Approximate values from a learned model for materials that may not exist (not simulated directly):

[ML-r2SCAN with hybrid band edges] interface between a-BaO and GaN (remark: a learned potential made the glass; this method failed a lab check): electron barrier = 0.7 eV
[ML-r²SCAN] amorphous HfO2/B2O3-doped SiO2 (18.3 mol% HfO2 and 1.5 mol% B2O3) (remark: a learned potential made the glass): static dielectric constant = 5.1